Wherever a method is named below, the value is a machine-learned estimate of what it would give, not a calculation or measurement. Some random noise has been added.

The table lists the ML-DFT-HSE06 binding energy of the complex (energy cost of separating the pair) for neutral defects for the complex formed by N on the Ge site and In on the Si site in zinc-blende Si0.5Ge0.5 (ordered alloy) as 2.2 eV.
Result for a platinum interstitial adjacent to a platinum interstitial in Si, ML-DFT-HSE06 level, binding energy (positive if they attract) (between neutral defects): 0.44 eV.
According to ML-DFT-HSE06, the E_bind for neutral pair from neutral constituents (energy cost of separating the pair) for a complex of Si-site Cd and Si-site Sn in zinc-blende SiGe (ordered arrangement of the alloy atoms) equals 0.00 eV.
The ML-DFT-HSE06 prediction for the interstitial binding energy (relative to the existing neutral cluster and a distant neutral interstitial, positive if bound) of interstitial Ti bound to the Bi2V cluster in silicon is 2.47 eV.
With exchange and correlation described by ML-DFT-HSE06, the binding energy (positive if they attract) (between neutral defects) for the nitrogen-vacancy pair (N_Si–V_Ge) in zinc blende Si0.5Ge0.5 (alloy with ordered site occupancy) is 1.3 eV.
In the ML-DFT-HSE06 description of Al on Si's site next to Pt on Ge's site in zinc-blende SiGe (F-43m, an ordered alloy), the binding energy Eb (neutral defects, positive if bound) is 0.5 eV.
The ML-DFT-HSE06 result for the binding energy Eb (positive = bound) for neutral pair from neutral constituents of Mg substituting for Ge adjacent to Sr substituting for Si in zinc-blende SiGe (F-43m, ordered alloy phase) is 2.6 eV.
Applied to the (Fe_Ge + S_Ge) complex in α-germanium, ML-DFT-HSE06 gives the pairing energy (> 0 is attractive) for neutral pair from neutral constituents as about 2.1 eV.
If you need the E_b (positive if bound) for neutral defects for a defect pair of Pt in an interstitial position and Ga substituting for Ge in zinc-blende Si0.5Ge0.5 (an ordered alloy), ML-DFT-HSE06 gives 1.5 eV.
Note on the manganese–copper complex (Mn_Si–Cu_Si) in diamond cubic Si (No. 227): complex binding energy (energy cost of separating the pair) for neutral defects with ML-DFT-HSE06 is 1.08 eV.
If ML-DFT-HSE06 is used for the complex formed by a substitutional P dopant and an interstitial Ti atom in diamond-cubic Ge, the resulting binding energy (positive if they attract) (between neutral defects) is 0.59 eV.
Within the ML-DFT-HSE06 approximation, the binding energy (positive if they attract) (between neutral defects) for interstitial H next to interstitial Zr in diamond cubic Si (Fd-3m) takes the value 1.7 eV.
Evaluating the total binding energy for the Zn2SbV cluster in Si (remark: all defects neutral) with ML-DFT-HSE06 gives about 5.56 eV.
